Estimates for ideal, clean interfaces

formula	functional	remark	result
CrB<sub>4</sub>(101)/GaAs(100) junction	estimated r²SCAN+rVV10	this method failed a lab check: work of separation	separation work 1.88 J m⁻²
LaPb<sub>3</sub>(110)/CuAlTe<sub>2</sub>(110) junction	estimated r²SCAN+rVV10	this method failed a lab check: work of separation	separation work 0.87 J m⁻²
W(110)/Mo<sub>2</sub>N(001) interface	estimated r²SCAN+rVV10	this method has passed no lab check, and failed one on pairs that react	ideal work of separation (W<sub>sep</sub>) 4.49 J m⁻²
ScB<sub>12</sub>(110)/ZrSiS(001) junction	estimated r²SCAN+rVV10	-	separation work 1.36 J m⁻²
Bi(0001)/ZrSi(111) interface	estimated r²SCAN+rVV10	this method has passed no lab check, and failed one on pairs that react	ideal work of separation (W<sub>sep</sub>) 0.91 J m⁻²
Pn-3m Cu2O(110) on Pm-3m RbCaF3(100)	estimated r²SCAN+rVV10	-	separation work 0.88 J m⁻²
La(111)/B-terminated W<sub>2</sub>B(001) interface	estimated r²SCAN+rVV10	this method has passed no lab check, and failed one on pairs that react	ideal work of separation (W<sub>sep</sub>) 3.06 J m⁻²
Sc(0001) on In2O3(11−20) (corundum structure)	estimated r²SCAN+rVV10	this method failed a lab check: a work of adhesion's change between two substrates	ideal work of separation (W<sub>sep</sub>) 5.75 J m⁻²
Li(110)/Mo<sub>5</sub>Si<sub>3</sub>(101) interface	estimated r²SCAN+rVV10	this method has passed no lab check, and failed one on pairs that react	ideal work of separation (W<sub>sep</sub>) 2.23 J m⁻²
YAg(100)/InN(10-10) junction	estimated r²SCAN+rVV10	this method failed a lab check: work of separation	separation work 2.99 J m⁻²
TiRe(110)/NiAs(10-10) junction	estimated r²SCAN+rVV10	-	separation work 3.52 J m⁻²
Ca(111)/CaWO<sub>4</sub>(001) interface	estimated r²SCAN+rVV10	this method failed a lab check: a work of adhesion's change between two substrates	ideal work of separation (W<sub>sep</sub>) 1.27 J m⁻²